ML estimates for real and hypothetical materials:

When MoHf in contact with a-SiO2 is calculated with ML-DFT-r2SCAN (remark: a learned potential made the glass; this method failed a lab check), the effective workfunction Φ_eff is 3.80 eV. When Ba2Zn2As2O in P63/mmc (at 300 K) is calculated with ML-DFT-r2SCAN, the isotope-pure lattice thermal conductivity (LTC) is 3.5 W/(m·K). We ran ML-r2SCAN+D4 on Rb2GeBr4 in No. 2 and found that its E_form is -1.41 eV atom⁻¹. We ran an ML model of a dielectric-dependent hybrid + spin-orbit coupling on the BaHfxTi1−xO3 (x = 0.75)/LaxY1−xLuO3 (x = 0.5) heterojunction, strained to Sr0.5Pb0.5Sn0.25Ti0.75O3 (001) (remark: this method failed a lab check) and found that its conduction band offset (La0.5Y0.5LuO3 relative to BaHf0.75Ti0.25O3) is 2.81 eV. When Bi2Mo3O12 in Pba2 is calculated with ML-DFT-HSE06, the estimated energy band gap is 3.90 eV. When P6/mmm MgB2(0001) on F-43m SiGe(110) is calculated with ML-r2SCAN+rVV10 with HSE06 band edges (remark: this method failed a lab check), the Schottky barrier to the conduction band is 0.67 eV. We ran ML-DFT-HSE06 on ordered Hf0.75Ti0.25O2 in No. 55 and found that its estimated energy band gap is 4.43 eV. We ran ML-RPBE on ScIn2(0 1 0) in No. 65 and found that its OH adsorption energy (RPBE) is -1.31 eV. We ran ML-r2SCAN on a learned potential's paths on V_Mg migration in BaSrMgWN4 in No. 70 (ion charge: 2, path: the easiest) and found that its diffusion energy barrier is 2.65 eV. We ran ML-r2SCAN+rVV10 on ordered Ba2LaAlTe2.5Se2.5 in No. 36 and found that its estimated energy band gap is 1.76 eV. We ran ML-RPBE on the (10-12) surface of Zr4Sn2CN in P-3m1 and found that its OH adsorption energy (RPBE) is -1.86 eV. We ran ML-DFT-r2SCAN on MnFe3O4 in No. 2 and found that its bulk modulus is 167 GPa. We ran ML-r2SCAN+rVV10 with HSE06 band edges on the Mo2C(101)/BAs(111)B interface, fit 2 (remark: this method failed a lab check) and found that its Schottky barrier to the conduction band is 1.35 eV. When NaCl(100) grown on c-BN(110) is calculated with ML-r2SCAN+rVV10 with HSE06 band edges, the valence band offset (NaCl relative to BN) is 0.06 eV. We ran ML-r2SCAN+rVV10 on a film of cubic GaN(110) on Nb3Ge(100) (remark: this method failed a lab check) and found that its interfacial work of separation is 3.31 J m⁻². We ran ML-DFT-r2SCAN on Hf2Tl2Pd5O12 in No. 160 and found that its hole effective mass mp* is 2.99 m₀. We ran ML-r2SCAN with HSE06 band edges on Ti2In5 on ZnSe(110) (remark: this method failed a lab check) and found that its Schottky barrier to the conduction band is 0.84 eV. We ran ML-r2SCAN+rVV10 with HSE06 band edges on Re(0001) on Y2SiO5(001) (X2 oxyorthosilicate structure) and found that its Schottky barrier to the conduction band is 3.11 eV. We ran ML-DFT-r2SCAN on dilute-limit Cu incorporation in zirconium in No. 194 and found that its impurity solution energy relative to its pure element is 0.58 eV. We ran ML-DFT-r2SCAN on Fe4Mg3(10-17) in No. 166 and found that its workfunction is 3.73 eV. We ran ML-DFT-PBEsol on Sr2Bi(1 0 2) in No. 113 and found that its workfunction is 2.63 eV. When ordered Hf0.5Zr0.5CoAg2O4 in No. 2 is calculated with ML-r2SCAN+U, the shear modulus μ is 34.0 GPa. We ran ML-DFT-r2SCAN on amorphous Sc0.43Si0.26Y0.16Al0.15O1.63 (remark: a learned potential made the glass) and found that its E_form is -3.41 eV atom⁻¹. We ran an ML model of a dielectric-dependent hybrid + spin-orbit coupling on LaInO3/BaZrO3 on SrZr0.25Ti0.75O3(001) (remark: this method failed a lab check) and found that its valence band offset (LaInO3 relative to BaZrO3) is 0.57 eV.